Machine-learning estimates, not calculations

formula	method	remark	work of separation [J/m²]
WC(10-10) (P-6m2)/KrF$_2$(112) (I4/mmm) junction	ML-predicted r2SCAN+rVV10	this method failed a lab check: work of separation	2.06